Machine-learning estimates, not calculations

## P4/mbm Nb3B2(100) on P63mc BeO(11-20)
surrogate r2SCAN+rVV10 results
remark: this method failed a lab check: work of separation
work of separation (WoS): 1.56 J/m2

## Ba₂PbO₄ (001) with a Cu₂SnTe₃ (010) overlayer
surrogate r2SCAN+rVV10 results
remark: this method failed a lab check: work of separation
work of separation (WoS): 0.62 J/m2

## Sr₂NBr (0001) with an AlB2-type YSi₂ (101̄0) overlayer
surrogate r2SCAN+rVV10 results
remark: this method failed a lab check: work of separation
work of separation (WoS): 0.28 J/m2

## LiPd (0001) with a Cu₃Au (111) overlayer
surrogate r2SCAN+rVV10 results
work of separation (WoS): 3.06 J/m2

## P63/mmc Mg(0001) on P-62m SrAs(10-10)
surrogate r2SCAN+rVV10 results
remark: this method failed a lab check: work of separation
work of separation (WoS): 1.08 J/m2

## CuGaS₂ (110) with a FeRh (110) overlayer
surrogate r2SCAN+rVV10 results
remark: this method failed a lab check: work of separation
work of separation (WoS): 2 J/m2

## Dy₂O₂Te (101) with a Bi₃Se₄ (0001) overlayer
surrogate r2SCAN+rVV10 results
remark: this method failed a lab check: work of separation
work of separation (WoS): 0.45 J/m2

## MoGe₂ (001) with a Co₂B (101) overlayer
surrogate r2SCAN+rVV10 results
work of separation (WoS): 3.71 J/m2